Estimated by a model fitted to DFT

an YOF(0001)/NaLuS2(0001) stack was studied in ML-r2SCAN+rVV10, where its work of separation W_sep equals 0.43 J m-2. a Ti2N(110)/Sm(0001) stack was studied in ML-r2SCAN+rVV10, where its work of separation W_sep equals 3.01 J m-2. Within ML-r2SCAN+rVV10, Zr(0001) on W-ended W2B(001) (CuAl2 structure) (remark: this method has passed no lab check, and failed one on pairs that react) is found to have a work of separation W_sep of 5.02 J m-2. a ScPt3(110)/In(001) stack was studied in ML-r2SCAN+rVV10, where its work of separation W_sep equals 3.47 J m-2. Within ML-r2SCAN+rVV10, I41md TaAs(001) on Pnma YCuS2(100) (remark: this method failed a lab check: work of separation) is found to have a work of separation W_sep of 1.84 J m-2. a ZrSiSe(001)/ThN(100) stack was studied in ML-r2SCAN+rVV10, where its work of separation W_sep equals 1.94 J m-2. a RhSi(100)/Tm(10-11) stack was studied in ML-r2SCAN+rVV10, where its work of separation W_sep equals 3.7 J m-2. Within ML-r2SCAN+rVV10, an Ir3Si(110)/Bi2TeO6(010) stack (remark: this method failed a lab check: work of separation) is found to have a work of separation W_sep of 2.77 J m-2. Within ML-r2SCAN+rVV10, a PdCoO2(01-12)/SrZnF4(101) stack (remark: this method failed a lab check: work of separation) is found to have a work of separation W_sep of 1.12 J m-2. a Cs(110)/SrCaSi(100) stack was studied in ML-r2SCAN+rVV10 (remark: this method failed a lab check: work of separation), where its work of separation W_sep equals 0.33 J m-2. an YPd3(111)/ScPO4(100) stack was studied in ML-r2SCAN+rVV10 (remark: this method failed a lab check: work of separation), where its work of separation W_sep equals 0.96 J m-2. Within ML-r2SCAN+rVV10, an YB4(001)/Ba2ZnSb2(010) stack (remark: this method failed a lab check: work of separation) is found to have a work of separation W_sep of 2.34 J m-2. Within ML-r2SCAN+rVV10, an Ag3AsS4(010)/LuTaO4(010) stack is found to have a work of separation W_sep of 0.46 J m-2. Within ML-r2SCAN+rVV10, P3112 V6C5(0001) on P63/mmc Zr(0001) is found to have a work of separation W_sep of 5.25 J m-2. Within ML-r2SCAN+rVV10, a Hf(0001)/Ag2SO4(011) stack (remark: this method failed a lab check: work of separation) is found to have a work of separation W_sep of 2.86 J m-2. Mo(110)/VB(111) (CrB type) was studied in ML-r2SCAN+rVV10 (remark: this method has passed no lab check, and failed one on pairs that react), where its work of separation W_sep equals 5.2 J m-2.